Surrogate-model predictions

TiAl₃(112) [I4/mmm] on a LaCuOS(101) [P4/nmm] substrate was studied in ML-r2SCAN+rVV10 (remark: this method failed a lab check: work of separation), where its interfacial work of separation equals 1.41 J m-2.